According to ML-r2SCAN with HSE06 band edges, the GaAs(001)/YIr interface (remark: this method failed a lab check) has a p-type barrier height of 0.9 eV.

At the ML-r2SCAN with HSE06 band edges level, the AlN(0001̄)/LaPb₃ interface (remark: this method failed a lab check) shows a p-type barrier height of 2.8 eV.

At the ML-r2SCAN with HSE06 band edges level, the AlP(110)/BaGe interface (remark: this method failed a lab check) shows a p-type barrier height of 1.6 eV.

According to ML-r2SCAN with HSE06 band edges, the ZnO(0001)/MgAu interface (remark: this method failed a lab check) has a p-type barrier height of 2.9 eV.

According to ML-r2SCAN with HSE06 band edges, the ZnO(0001̄)/TiC interface (remark: this method failed a lab check) has a p-type barrier height of 2.6 eV.

At the ML-r2SCAN with HSE06 band edges level, NbAu2 on Si(001), with segregated N (remark: this method failed a lab check) shows a p-type barrier height of 0.6 eV.

According to ML-r2SCAN with HSE06 band edges, HfGe2 on Si(001), with segregated C (remark: this method failed a lab check) has a p-type barrier height of 0.8 eV.

According to ML-r2SCAN with HSE06 band edges, the Ga₂AsSb(001)/YH₂ interface (remark: this method failed a lab check) has a p-type barrier height of 0.5 eV.

According to ML-r2SCAN with HSE06 band edges, the AlGaN₂(0001)/Co₂Si interface (remark: this method failed a lab check) has a p-type barrier height of 2.5 eV.

At the ML-r2SCAN with HSE06 band edges level, the Si(001)/Y₅Ge₃ interface, with Sr segregation (remark: this method failed a lab check) shows a p-type barrier height of 0.9 eV.

At the ML-r2SCAN with HSE06 band edges level, the Ge(110)/ScNi₂Ga interface (remark: this method failed a lab check) shows a p-type barrier height of 0.2 eV.

According to ML-r2SCAN with HSE06 band edges, the Ge(110)/NbCr₂ interface (remark: this method failed a lab check) has a p-type barrier height of 0.1 eV.

According to ML-r2SCAN with HSE06 band edges, PdIn on InAlAs2(001) (remark: this method failed a lab check) has a p-type barrier height of 0.7 eV.

According to ML-r2SCAN with HSE06 band edges, the F-terminated diamond(110)/Zr₂Ni interface (remark: this method failed a lab check) has a p-type barrier height of 4.5 eV.

At the ML-r2SCAN with HSE06 band edges level, the GaAs(110)/CoGa₃ interface (remark: this method failed a lab check) shows a p-type barrier height of 0.6 eV.

According to ML-r2SCAN with HSE06 band edges, the α-Ga₂O₃(112̄0)/La₂Sb interface (remark: this method failed a lab check) has a p-type barrier height of 4.4 eV.

At the ML-r2SCAN with HSE06 band edges level, the ZnO(0001)/Pt₃Ga interface (remark: this method failed a lab check) shows a p-type barrier height of 2.1 eV.

According to ML-r2SCAN with HSE06 band edges, NbPd3 on GaN(000-1) (remark: this method failed a lab check) has a p-type barrier height of 2.0 eV.

At the ML-r2SCAN with HSE06 band edges level, CrP2 on AlN(10-10) (remark: this method failed a lab check) shows a p-type barrier height of 3.3 eV.

At the ML-r2SCAN with HSE06 band edges level, the Ge(110)/YB₂ interface (remark: this method failed a lab check) shows a p-type barrier height of 0.1 eV.

According to ML-r2SCAN with HSE06 band edges, TaSi2 on AlGaN2(10-10) (remark: this method failed a lab check) has a p-type barrier height of 2.8 eV.

According to ML-r2SCAN with HSE06 band edges, the ZnS(001)/WIr interface (remark: this method failed a lab check) has a p-type barrier height of 2.1 eV.

According to ML-r2SCAN with HSE06 band edges, the ZnO(101̄0)/LaPt₂ interface (remark: this method failed a lab check) has a p-type barrier height of 2.7 eV.

According to ML-r2SCAN with HSE06 band edges, the Ge(111)/NbH₂ interface (remark: this method failed a lab check) has a p-type barrier height of 0.1 eV.

According to ML-r2SCAN with HSE06 band edges, the GaN(0001)/Ti₃Pd₅ interface (remark: this method failed a lab check) has a p-type barrier height of 2.6 eV.

At the ML-r2SCAN with HSE06 band edges level, the c-BN(110)/Au₂Bi interface (remark: this method failed a lab check) shows a p-type barrier height of 3.6 eV.

At the ML-r2SCAN with HSE06 band edges level, the 4H-SiC(0001)/NiGe interface (remark: this method failed a lab check) shows a p-type barrier height of 1.7 eV.

At the ML-r2SCAN with HSE06 band edges level, the diamond(001)/ZrGe₂ interface (remark: this method failed a lab check) shows a p-type barrier height of 1.2 eV.

At the ML-r2SCAN with HSE06 band edges level, the Ga₂AsP(001)/HfH₂ interface (remark: this method failed a lab check) shows a p-type barrier height of 0.9 eV.

At the ML-r2SCAN with HSE06 band edges level, the AlN(0001̄)/V₃Pt interface (remark: this method failed a lab check) shows a p-type barrier height of 3.5 eV.

At the ML-r2SCAN with HSE06 band edges level, the GaAs(110)/Ta₂B interface (remark: this method failed a lab check) shows a p-type barrier height of 0.8 eV.

At the ML-r2SCAN with HSE06 band edges level, the Si(001)/Zr₅Ge₃ interface, with As segregation (remark: this method failed a lab check) shows a p-type barrier height of 0.9 eV.